Estimated by a model fitted to DFT

[ML-r2SCAN+rVV10] Fd-3m Si(100) on R-3m Ba3As2O8(01-12): interface separation energy = 1.12 J/m²
[ML-r2SCAN+rVV10] Ag(111) [Fm-3m]/Co2MnSi(211) [Fm-3m] interface: interface separation energy = 2.61 J/m²
[ML-r2SCAN+rVV10] YSi(010) [Cmcm]/FeNi3(111) [Pm-3m] interface: interface separation energy = 2.74 J/m²
[ML-r2SCAN+rVV10] ZrN(110) (rock salt structure)/Sc(0001) interface (remark: this method has passed no lab check, and failed one on pairs that react): work of interfacial separation per unit area = 3.71 J/m²